Estimated by a model fitted to DFT

Fm-3m Co(111) on P-62m CaAgAs(10-10) by ML-r2SCAN+rVV10 (remark: this method failed a lab check: work of separation) -> work of separation 2.4 J/m²
Pb(001) deposited on LaAlO3(10−10) by ML-r2SCAN+rVV10 (remark: this method failed a lab check: a work of adhesion's change between two substrates) -> work of separation 0.5 J/m²